Estimates, from a fitted model

# ML-estimated formation enthalpy [eV/at.]; ML-estimated highest zone-center phonon frequency [cm⁻¹]
Yb2Ce3P5 | -1.61, 282
Hf0.95Ni0.05C0.93 | -1.07, 585
NiN (nickel mononitride) | 0.13, 557
HfAl2.89Zn0.11 | -0.40, 337
CsH4CN3 | -0.28, 3763
ReWO4 | -1.80, 782
LuOF (lutetium oxyfluoride) | -4.18, 553
NiHg3PbO6 | -0.75, 640
Co4P3 | -0.54, 449
Ag11.94Tl0.06Ga4S13 | -0.41, 370
NiIn2 | -0.20, 191
Na2HfO3 | -2.91, 577
PRh | -0.71, 440
NdMnV3O9 | -2.75, 883
Li2Mo3O10 (space group C2/c) | -2.08, 980
Fe2.1Ni0.9S | -0.30, 392